# Surrogate-model predictions for known or invented materials (not simulated directly)

When the Li3PO4(010)/Na(110) interface is calculated with ML-r²SCAN+rVV10 with HSE06 band edges, the barrier height ΦBn is 2.73 eV. When RuAl(110) on ZrSiO4(100) (zircon structure) is calculated with ML-r²SCAN+rVV10 with HSE06 band edges, the barrier height ΦBn is 2.07 eV.